Properties predicted by machine learning for possibly hypothetical materials.

Ti-Ga-Fe-Rh compound TiGaFe2Rh4 [P4/nmm]
functional: ML-DFT (r2SCAN)
reflectance (650 nm): 54.8 %

aluminum hafnium oxide Al2HfO5 [P-1]
functional: ML-DFT (r2SCAN)
volume: 9.95 Å³ per atom